Predictions of a model fitted to DFT for known or invented materials (not simulated directly)

Within an ML model of a learned potential, glassy Ge–Sb–Te (18 at.% Ge, 11 at.% Sb and 71 at.% Te) is found to have a density of 5.60 g/cm³.